Estimated by a model fitted to DFT

According to ML-predicted HSE06, a C–Y defect pair (C_O–Y_Si) in quartz (SiO₂) (P3₂21, trigonal) (remark: shallow levels aren't counted) has a (0/−1) charge transition level below the CBM of 3.1 eV.

According to ML-estimated HSE06, an As–B defect pair (As_C–B_C) in 4H-SiC (remark: shallow levels aren't counted) has a (+1/0) charge transition level below the CBM of 2.7 eV.

At the ML-estimated HSE06 level, a C–F defect pair (Cᵢ–Fᵢ) in 2H-WSe₂ (remark: shallow levels aren't counted) shows a (+1/0) charge transition level below the CBM of 0.37 eV.

According to ML-estimated HSE06, a Mg–Se defect pair (Mg_Hf–Se_O) in polar orthorhombic HfO₂ (Pca2₁, orthorhombic) (remark: shallow levels aren't counted) has a (+2/0) charge transition level below the CBM of 4.18 eV.

According to ML-estimated HSE06, a Sb–Li defect pair (Sb_Ga–Liᵢ) in α-GaN (remark: shallow levels aren't counted) has a (+3/+1) charge transition level below the CBM of 0.38 eV.

According to ML-HSE06, a Be–Cu defect pair (Be_Al–Cuᵢ) in α-Al₂O₃ (remark: shallow levels aren't counted) has a (+2/+1) charge transition level below the CBM of 6.93 eV.

At the ML-predicted HSE06 level, a Mg–Si defect pair (Mg_Ga–Si_O) in indium gallium zinc oxide InGaZnO₄ (P2/m, monoclinic) (ordered alloy phase) (remark: shallow levels aren't counted) shows a (−1/−2) charge transition level below the CBM of 0.07 eV.

According to surrogate HSE06, an As–W defect pair (As_O–W_Si) in zircon-type HfSiO₄ (remark: shallow levels aren't counted) has a (−2/−3) charge transition level below the CBM of 0.5 eV.

According to ML-HSE06, an In–Mg defect pair (In_Ti–Mg_Ti) in anatase (TiO₂) (remark: shallow levels aren't counted) has a (+1/0) charge transition level below the CBM of 2.8 eV.

At the surrogate HSE06 level, a Li–Co defect pair (Li_Al–Coᵢ) in wurtzite AlN (P6₃mc, hexagonal) (remark: shallow levels aren't counted) shows a (+2/+1) charge transition level below the CBM of 4.85 eV.

According to estimated HSE06, a Ca–Li defect pair (Ca_Zr–Li_Zr) in monoclinic ZrO₂ (P2₁/c, monoclinic) (remark: shallow levels aren't counted) has a (−3/−5) charge transition level below the CBM of 2.8 eV.

At the surrogate HSE06 level, a S–F defect pair (S_O–Fᵢ) in hexagonal La₂O₃ (P3̄m1, trigonal) (remark: shallow levels aren't counted) shows a (+3/+1) charge transition level below the CBM of 3.64 eV.